# Machine-learning estimates for real and hypothetical materials (not simulated directly)

We ran ML-r2SCAN+rVV10 with HSE06 band edges on the K(110)–YTaO4(−111) interface and found that its electron barrier is 0.53 eV.
We ran ML-r2SCAN+rVV10 with HSE06 band edges on the Pb(111)–MoO3(100) interface and found that its electron barrier is 0.42 eV.